Crystal  Space group  Functional  Remark  Highest optical phonon frequency at Γ [cm⁻¹]
MnAl2H5  I4mm  ML-DFT (r2SCAN)  without LO-TO splitting  1868
Cs$_{2}$RbHg$_{3}$F$_{9}$  P2$_{1}$3, no. 198  ML-DFT (r2SCAN)  without LO-TO splitting  437
RbNbO$_{3}$  R$\bar{3}$, no. 148  ML-DFT (r2SCAN)  without LO-TO splitting  773
CuZnO$_{2}$  P4$_{2}$/mmc, no. 131  ML-r²SCAN+U  without LO-TO splitting  615
ordered Sr$_{2}$Hf$_{0.5}$Ti$_{0.5}$O$_{4}$  C2/m, no. 12  ML-DFT (r2SCAN)  without LO-TO splitting  781
trirutile Fe$_{2}$TeO$_{6}$  -  ML-r²SCAN+U  without LO-TO splitting  770
Na2Cu2Ti4O11  P63mc  ML-DFT (r2SCAN)  without LO-TO splitting  815
SrLu$_{3}$MgAlO$_{8}$  Amm2, no. 38  ML-DFT (r2SCAN)  without LO-TO splitting  771
Pt$_{3}$Ge$_{2}$Te  Pnma, no. 62  ML-DFT (r2SCAN)  without LO-TO splitting  237
SrSnSe$_{2}$  C2/c, no. 15  ML-r²SCAN+rVV10  without LO-TO splitting  157
CaSO$_{3}$  P2$_{1}$/c, no. 14  ML-DFT (r2SCAN)  without LO-TO splitting  1042
Pb$_{2}$O$_{3}$  P2$_{1}$/c, no. 14  ML-DFT (r2SCAN)  without LO-TO splitting  556
AgScP$_{2}$O$_{7}$  P2$_{1}$/c, no. 14  ML-hybrid DFT (HSE06)  without LO-TO splitting  1240
Na$_{3}$Sc(BO$_{3}$)$_{2}$  P2$_{1}$/c, no. 14  ML-DFT (r2SCAN)  without LO-TO splitting  1354
ordered Cs$_{2}$Zn$_{1.5}$Hg$_{1.5}$Te$_{4}$  Ibam, no. 72  ML-DFT (r2SCAN)  without LO-TO splitting  195
W$_{6}$SnO$_{8}$  Fm$\bar{3}$m, no. 225  ML-DFT (r2SCAN)  without LO-TO splitting  711
CrAs$_{4}$  C2/c, no. 15  ML-DFT (r2SCAN)  without LO-TO splitting  286
Co(BF$_{4}$)$_{2}$  C2/c, no. 15  ML-r²SCAN+U+rVV10  without LO-TO splitting  1266
tetragonal Zr$_{2}$Fe  -  ML-DFT (r2SCAN)  without LO-TO splitting  215
CaZn4Te4Se  C2  ML-r²SCAN+rVV10  without LO-TO splitting  236
laihunite (Fe$_{3}$Si$_{2}$O$_{8}$)  -  ML-r²SCAN+U  without LO-TO splitting  1026
FrCsF8  R3  ML-DFT (r2SCAN)  without LO-TO splitting  676
AgV2(PO4)3  R-3c  ML-r²SCAN+U  without LO-TO splitting  1199
Ca6Be3Ga2As6N2  P-1  ML-DFT (r2SCAN)  without LO-TO splitting  855
AuAs$_{2}$H$_{4}$F$_{16}$  P$\bar{1}$, no. 2  ML-r²SCAN+rVV10  without LO-TO splitting  3085
SrMn$_{2}$N$_{2}$  I4/mmm, no. 139  ML-DFT (r2SCAN)  without LO-TO splitting  575
VFeRhSn  F$\bar{4}$3m, no. 216  ML-DFT (r2SCAN)  without LO-TO splitting  222
Sr$_{2}$Mg$_{2}$NpIn$_{4}$  Pnma, no. 62  ML-DFT (r2SCAN)  without LO-TO splitting  223
ordered Si$_{0.5}$Sn$_{0.125}$Ge$_{0.375}$AgS$_{2}$  P$\bar{1}$, no. 2  ML-r²SCANh  without LO-TO splitting  555
Sr2MgO2Cl2  I4/mmm  ML-DFT (r2SCAN)  without LO-TO splitting  518
Mn2Al2C3  R-3m  ML-DFT (r2SCAN)  without LO-TO splitting  862
HgSc2F6  Fd-3m  ML-r²SCAN+rVV10  without LO-TO splitting  557